Estimates, from a fitted model

% P63/mmc Ti3BCN: ML-estimated bulk modulus = 260 GPa
NaVCd0.9Cu0.1O4 is characterized by an ML-estimated incompressibility of 84 GPa.
The ML-estimated bulk modulus of Sr3Sc6Gd2Zr2O19 equals 160 gigapascals.
Au2Si (room temperature) — ML-estimated incompressibility: 120 gigapascals